## melt-quenched amorphous ZrO$_{2}$-TiO$_{2}$-HfO$_{2}$ (molar ratio 35:33:32)
ML-r²SCAN+rVV10 results
remark: a learned potential made the glass
gravimetric density: 6.33 g/cm^3

## melt-quenched amorphous Fe$_{46}$B$_{43}$Ge$_{11}$
ML-r²SCAN results
remark: a learned potential made the glass
gravimetric density: 6.67 g/cm^3

## a-Co$_{67}$Hf$_{23}$Zr$_{10}$
ML-r²SCAN results
remark: a learned potential made the glass
gravimetric density: 10.55 g/cm^3

## amorphous Ge79B16Si5 oxide
ML-r²SCAN+rVV10 results
remark: a learned potential made the glass
gravimetric density: 3.34 g/cm^3

## amorphous Nb81Al19 oxide
ML-r²SCAN+rVV10 results
remark: a learned potential made the glass
gravimetric density: 4.05 g/cm^3

## melt-quenched amorphous Te$_{55}$Se$_{35}$Fe$_{10}$
ML-r²SCAN+rVV10 results
remark: a learned potential made the glass
gravimetric density: 5.28 g/cm^3

## melt-quenched amorphous Se$_{74}$As$_{13}$Ga$_{9}$Ag$_{4}$
ML-r²SCAN+rVV10 results
remark: a learned potential made the glass
gravimetric density: 4.63 g/cm^3

## a-Al$_{83}$P$_{17}$
ML-r²SCAN results
remark: a learned potential made the glass
gravimetric density: 3.27 g/cm^3

## a-Ti$_{69}$Ni$_{31}$
ML-r²SCAN results
remark: a learned potential made the glass
gravimetric density: 5.70 g/cm^3

## melt-quenched amorphous S$_{54}$Ge$_{19}$As$_{16}$Se$_{11}$
ML-r²SCAN+rVV10 results
remark: a learned potential made the glass
gravimetric density: 3.05 g/cm^3

## amorphous Sr50Ge50 oxide
ML-r²SCAN+rVV10 results
remark: a learned potential made the glass
gravimetric density: 4.50 g/cm^3

## melt-quenched amorphous S$_{49}$As$_{38}$Ge$_{13}$
ML-r²SCAN+rVV10 results
remark: a learned potential made the glass
gravimetric density: 3.33 g/cm^3